Surrogate-model predictions for materials that may not exist (not calculations):

When the Si0.4375Ge0.4375Sn0.125/Ge heterojunction, coherently strained to (001)-oriented Si0.875Sn0.125 is calculated with ML-HSE06 + SOC (remark: this method failed a lab check), the CBO (Ge − Si0.4375Ge0.4375Sn0.125) is 0.2 eV.

When the Si/Si0.25Ge0.6875Sn0.0625 heterojunction, coherently strained to (001)-oriented Ge is calculated with ML-HSE06 + SOC (remark: this method failed a lab check), the CBO (Si0.25Ge0.6875Sn0.0625 − Si) is 0.8 eV.

When the AlAs1−xPx (x = 0.6875)/AlAs heterojunction, coherently strained to (001)-oriented InP0.75Sb0.25 is calculated with ML-HSE06 + SOC (remark: this method failed a lab check), the CBO (AlAs − AlAs0.3125P0.6875) is 0.3 eV.

When the In0.1875Al0.3125Ga0.5As/In0.75Al0.25As0.5P0.5 heterojunction, coherently strained to (001)-oriented ZnSe is calculated with ML-HSE06 + SOC (remark: this method failed a lab check), the CBO (In0.75Al0.25As0.5P0.5 − In0.1875Al0.3125Ga0.5As) is -0.2 eV.

When the In0.3125Ga0.6875As0.9375Sb0.0625/In0.125Al0.625Ga0.25As heterojunction, coherently strained to (001)-oriented AlP0.75Sb0.25 is calculated with ML-HSE06 + SOC (remark: this method failed a lab check), the CBO (In0.125Al0.625Ga0.25As − In0.3125Ga0.6875As0.9375Sb0.0625) is 0.6 eV.

When the InxGa1−xP (x = 0.4375)/In0.125Ga0.875As0.6875Sb0.3125 heterojunction, coherently strained to (001)-oriented InP is calculated with ML-HSE06 + SOC (remark: this method failed a lab check), the CBO (In0.125Ga0.875As0.6875Sb0.3125 − In0.4375Ga0.5625P) is -0.2 eV.

When the InxGa1−xAs (x = 0.25)/ZnS1−xSex (x = 0.625) heterojunction, coherently strained to (001)-oriented GaAs is calculated with ML-HSE06 + SOC (remark: this method failed a lab check), the CBO (ZnS0.375Se0.625 − In0.25Ga0.75As) is 0.4 eV.

We ran ML-HSE06 + SOC on the GaAs1−xSbx (x = 0.5)/InxAl1−xP (x = 0.8125) heterojunction, coherently strained to (001)-oriented InP (remark: this method failed a lab check) and found that its CBO (In0.8125Al0.1875P − GaAs0.5Sb0.5) is 0.1 eV.

When the GaP1−xSbx (x = 0.6875)/In0.5Al0.375Ga0.125As heterojunction, coherently strained to (001)-oriented InP is calculated with ML-HSE06 + SOC (remark: this method failed a lab check), the CBO (In0.5Al0.375Ga0.125As − GaP0.3125Sb0.6875) is -0.4 eV.

When the In0.0625Al0.625Ga0.3125P/InxAl1−xP (x = 0.5) heterojunction, coherently strained to (110)-oriented Ge is calculated with ML-HSE06 + SOC (remark: this method failed a lab check), the CBO (In0.5Al0.5P − In0.0625Al0.625Ga0.3125P) is 0.1 eV.

We ran ML-HSE06 + SOC on the InxAl1−xP (x = 0.5625)/InxGa1−xP (x = 0.8125) heterojunction, coherently strained to (110)-oriented In0.25Ga0.75As (remark: this method failed a lab check) and found that its CBO (In0.8125Ga0.1875P − In0.5625Al0.4375P) is -0.4 eV.

We ran ML-HSE06 + SOC on AlSb/In0.125Al0.875Sb on GaSb(110) (remark: this method failed a lab check) and found that its CBO (In0.125Al0.875Sb − AlSb) is 0.0 eV.

We ran ML-HSE06 + SOC on the InxGa1−xP (x = 0.5625)/In0.125Al0.0625Ga0.8125As0.75P0.25 heterojunction, coherently strained to (110)-oriented InP (remark: this method failed a lab check) and found that its CBO (In0.125Al0.0625Ga0.8125As0.75P0.25 − In0.5625Ga0.4375P) is -0.2 eV.

We ran ML-HSE06 + SOC on the Si1−xGex (x = 0.875)/Si1−xGex (x = 0.125) heterojunction, coherently strained to (110)-oriented Si0.5Ge0.5 (remark: this method failed a lab check) and found that its CBO (Si0.875Ge0.125 − Si0.125Ge0.875) is -0.3 eV.

When In0.1875Ga0.8125Sb/Al0.3125Ga0.6875Sb on GaSb(001) is calculated with ML-HSE06 + SOC (remark: this method failed a lab check), the CBO (Al0.3125Ga0.6875Sb − In0.1875Ga0.8125Sb) is 0.4 eV.

We ran ML-HSE06 + SOC on the Sn1−xGex (x = 0.34375)/Si heterojunction, coherently strained to (001)-oriented Si (remark: this method failed a lab check) and found that its CBO (Si − Sn0.65625Ge0.34375) is -0.1 eV.

When the Ge/HgxZn1−xSe (x = 0.125) heterojunction, coherently strained to (001)-oriented GaAs is calculated with ML-HSE06 + SOC (remark: this method failed a lab check), the CBO (Hg0.125Zn0.875Se − Ge) is -0.1 eV.

We ran ML-HSE06 + SOC on ZnS0.375Se0.3125Te0.3125/InP on GaAs(001) (remark: this method failed a lab check) and found that its CBO (InP − ZnS0.375Se0.3125Te0.3125) is -0.4 eV.

When the Cd0.9375Mg0.0625Se0.5625Te0.4375/Hg0.5Mg0.5Se0.625Te0.375 heterojunction, coherently strained to (110)-oriented GaSb is calculated with ML-HSE06 + SOC (remark: this method failed a lab check), the CBO (Hg0.5Mg0.5Se0.625Te0.375 − Cd0.9375Mg0.0625Se0.5625Te0.4375) is -0.2 eV.

We ran ML-HSE06 + SOC on AlAs0.625P0.375/Al0.5Ga0.5As on AlAs0.1875P0.8125(110) (remark: this method failed a lab check) and found that its CBO (Al0.5Ga0.5As − AlAs0.625P0.375) is 0.3 eV.

We ran ML-HSE06 + SOC on the AlAs1−xPx (x = 0.8125)/Al0.5Ga0.5As0.5625P0.4375 heterojunction, coherently strained to (001)-oriented GaAs (remark: this method failed a lab check) and found that its CBO (Al0.5Ga0.5As0.5625P0.4375 − AlAs0.1875P0.8125) is 0.4 eV.

We ran ML-HSE06 + SOC on the In0.5Ga0.5As0.5P0.5/Si1−xGex (x = 0.90625) heterojunction, coherently strained to (001)-oriented Si0.25Ge0.75 (remark: this method failed a lab check) and found that its CBO (Si0.09375Ge0.90625 − In0.5Ga0.5As0.5P0.5) is 0.1 eV.

We ran ML-HSE06 + SOC on the GaAs1−xPx (x = 0.0625)/Al0.5Ga0.5As0.625P0.375 heterojunction, coherently strained to (110)-oriented GaAs (remark: this method failed a lab check) and found that its CBO (Al0.5Ga0.5As0.625P0.375 − GaAs0.9375P0.0625) is 0.2 eV.

We ran ML-HSE06 + SOC on the InxGa1−xAs (x = 0.625)/In0.25Al0.4375Ga0.3125As0.25P0.3125Sb0.4375 heterojunction, coherently strained to (001)-oriented InP (remark: this method failed a lab check) and found that its CBO (In0.25Al0.4375Ga0.3125As0.25P0.3125Sb0.4375 − In0.625Ga0.375As) is 1.0 eV.